README: all listed values are machine-learned estimates of what the stated method would give and should not be cited as calculations or measurements. Some random noise has been added.

The surrogate r2SCAN number for the interfacial segregation energy (energy at the preferred interface site, taking the semiconductor interior as zero) of Mg on a host lattice site located at the Ge(111)/GdSi2 boundary (remark: an idealized interface) is -1.7 eV.
In surrogate r2SCAN, the segregation energy (energy change on moving the dopant from inside the semiconductor to its most stable interface site) associated with an interstitial S atom placed at the TiN (rock salt)-on-Si(001) interface (remark: an idealized interface) is about -1.71 eV.
In this work, the minimum segregation energy (interface minus semiconductor interior, at the most favourable site) for substitutional Ga on the Ge site at the interface of Ge(110) with an overlayer of VNi3 (remark: an idealized interface) at the surrogate r2SCAN level is 0.1 eV.
Surrogate r2SCAN | interstitial Ru sitting between the Ru (hcp) film and the Ge(111) surface (remark: an idealized interface) | interface segregation energy (referenced to the dopant inside the semiconductor, negative if the best interface site attracts it) | about -2.5 eV
If surrogate r2SCAN is used for the Ta2Si (CuAl2 type)/Si(001) interface with a single Zn interstitial (remark: an idealized interface), the resulting segregation energy (negative when the best interface site is more stable than a site inside the semiconductor) is about -1.6 eV.
The short answer is that the surrogate r2SCAN bulk-to-interface segregation energy for the Nb interstitial at the interface of Ni3Ge on Si(111) (remark: an idealized interface) is about -2.29 eV.
If you need the dopant segregation energy (positive if the dopant prefers the semiconductor interior to every interface site) for an interface between V3Si and Si(110) containing the Sc interstitial (remark: an idealized interface), surrogate r2SCAN gives about -2.4 eV.
We consider Al at an interstitial site at the interface of Si(001) with an overlayer of TiGa3 (relaxed from COD 1533859) (remark: an idealized interface), for which the surrogate r2SCAN energy of segregation (dopant at the optimal interface site minus dopant in the semiconductor) is -2.40 eV.
This section concerns the Zn_Si substitutional defect in the interfacial region of Pt2Ga3/Si(111) (remark: an idealized interface), whose interface segregation energy (lowest-energy interface site minus semiconductor bulk site) in surrogate r2SCAN is -2.01 eV.
For the F interstitial at the Sc3In/Si(110) interface (remark: an idealized interface), we find the surrogate r2SCAN segregation energy (energy change on moving the dopant from inside the semiconductor to its most stable interface site) to be -2.78 eV.
Within surrogate r2SCAN, the segregation energy per dopant atom for Ag3Sn on Si(001) with the Ru_i defect at the interface (remark: an idealized interface) comes to about -1.5 eV.
As for C at a site normally held by Si at the interface that Si(110) forms with W (remark: an idealized interface), the segregation energy with surrogate r2SCAN comes out at -1.19 eV.
Result for the W5Si3/Si(111) heterointerface hosting one S atom in an interstitial position (remark: an idealized interface), surrogate r2SCAN level, energy of segregation (dopant at the optimal interface site minus dopant in the semiconductor): -1.7 eV.
For Fe at an interstitial site at the interface of Ge(111) with an overlayer of Ni2Si (Co2Si type) (remark: an idealized interface), the surrogate r2SCAN segregation energy (final minus initial energy as the dopant leaves the semiconductor interior for the best interface site) is -2.3 eV.
Property: segregation energy (minimum dopant energy over interface sites minus its energy within the semiconductor); system: C on the Si sublattice at the Si(111) face beneath a layer of HfIr3 (remark: an idealized interface); surrogate r2SCAN value: about -0.8 eV.
System: a single Sb atom replacing Si sitting between the amorphous Tm0.7Al0.3O0.91N0.39 film and the SiGe3(001) surface (remark: an idealized interface; a learned potential made the glass); functional: surrogate r2SCAN; interfacial segregation energy (energy at the preferred interface site, taking the semiconductor interior as zero): -1.7 eV.
In the case of an interface between amorphous HfSiO4 and Si(001) containing one Ga atom in place of a host Si atom (remark: an idealized interface; a learned potential made the glass), the segregation energy (best interface site versus semiconductor bulk, negative values favour pile-up) from surrogate r2SCAN is 0.0 eV.
Property: best-site segregation energy (interface minus semiconductor interior); system: N on a host lattice site at the junction of V3Pt and Ge(110) (remark: an idealized interface); surrogate r2SCAN value: -2.7 eV.
